formula & space group & method & absorption of a small sphere in water (700 to 1350 nm) [μm²/μm³] \\
\hline
La3V2Si7 & R3m & ML-r2SCAN meta-GGA & 4.00 \\
Ca3Ag4Al4 & P21 & ML-r2SCAN meta-GGA & 4.98 \\
Sr6CrPd3Au3 & P-31m & ML-r2SCAN meta-GGA & 7.35 \\
Mg3Mn & Pm-3m & ML-r2SCAN meta-GGA & 3.66 \\
Mg2Au2Ga3 & C2/m & ML-r2SCAN meta-GGA & 3.46 \\
AlCuPt2Au4 & P-4m2 & ML-r2SCAN meta-GGA & 4.58 \\
ScZrNi2 & Pmma & ML-r2SCAN meta-GGA & 5.84 \\
Y3HfFe15Rh3 & Cmcm & ML-r2SCAN meta-GGA & 4.70 \\
SrLa8SnPt & P-3m1 & ML-r2SCAN meta-GGA & 4.43 \\
Pd2AsAu & P-6m2 & ML-r2SCAN meta-GGA & 5.03 \\
SrMn13 & Fm-3c & ML-r2SCAN meta-GGA & 4.92 \\
ScMgPt5P2 & P4/mmm & ML-r2SCAN meta-GGA & 3.23 \\